Values estimated by a neural network.

According to ML-HSE06 with spin–orbit coupling, a Mg₀.₁₂₅Cd₀.₁₂₅Zn₀.₇₅O/Cd₀.₁₂₅Zn₀.₈₇₅O heterostructure grown on ZnO(101̄0) (remark: this method failed a lab check) has a CBO (Cd₀.₁₂₅Zn₀.₈₇₅O relative to Mg₀.₁₂₅Cd₀.₁₂₅Zn₀.₇₅O) of -0.16 eV.
According to ML-r2SCAN with HSE06 band edges, the NbCrN/diamond(110) metal-semiconductor junction (remark: this method failed a lab check) has an n-type SBH of 4.28 eV.
According to ML-r2SCAN, amorphous Co55Y45 oxynitride with 48% N (remark: a learned potential made the glass) has a static dielectric constant of 19.2.
At the ML-r2SCAN level, La₃MgNb₄Y₄ in P3m1 shows a bulk resistivity at room temperature of 165 μΩ cm.
According to ML-r2SCAN+U, Mo₂O₉Ra₃ in R3̄m has an electron band mass of 3.0 m_0.
At the ML-r2SCAN level, the (001) surface of Nb2Co4ZnAl in P4/mmm shows a γ_surf of 2.78 J m⁻².
At the ML-r2SCAN level, the (310) facet of ordered Mo₁.₅W₀.₅Au in P4₁32 shows a work function of 4.48 eV.
According to ML-r2SCAN+rVV10, bilayer MgTiSeO6 (remark: this method failed a lab check) has a work of separation of 0.407 J m⁻².
At the ML-HSE06 level, a Sm atom occupying a Cu lattice site in BCu2GaS4 in I-4 (remark: further charges may be stable; 4f levels left out) shows a (+/0) charge transition level above the VBM of 1.80 eV.
At the ML-r2SCAN level, Ca2Nb4Pd9Au9 in R3m shows a formation energy of -0.39 eV per atom.
At the ML-r2SCAN level, Ca₃O₆Pt in R3̄ shows a plasma frequency ω_p of 0.84 eV.
According to ML-HSE06 with spin–orbit coupling, InAs/CdS0.8125Se0.1875 on InP(001) (remark: this method failed a lab check) has a VBO (InAs relative to CdS₀.₈₁₂₅Se₀.₁₈₇₅) of 1.33 eV.